Estimates, from a fitted model

For each compound: ML-estimated transverse sound velocity [km/s]; ML-estimated enthalpy of formation [eV/atom]; ML-estimated hardness [HV]; ML-estimated volume per atom [Å³/atom]; ML-estimated thermal conductivity [W m⁻¹ K⁻¹]
Ba$_{0.92}$Fe$_{4}$Sb$_{5.5}$Sn$_{6.5}$ 2.3, -0.19, 380, 23, 2.18
CaCo$_{0.6}$Fe$_{1.4}$As$_{2}$ (I4/mmm) 2.3, -0.60, 400, 17.1, 2.56
CuEuS$_{2}$O$_{8}$ 2.5, -1.94, 470, 12.5, 3.09
NiV$_{2}$N 4.0, -0.71, 900, 10.5, 20.5
Zr1.02Eu0.1Ir0.98Ba0.9 1.6, -0.51, 350, 28, 2.88
Rh$_{2}$MnSn$_{0.53}$Pb$_{0.47}$ 2.3, -0.44, 450, 15.5, 25.1
AlZr$_{3}$N$_{2}$ 4.2, -1.45, 350, 14.7, 10.1
CeCu1.65Ni0.55Ge2 (I4/mmm) 2.6, -0.58, 460, 17.1, 13.9